crystal, space group, theory, Vd
tetragonal GdIn(AsO4)2, "I-4, no. 82", ML-r2SCAN shifted to the HSE06 gap, 41.2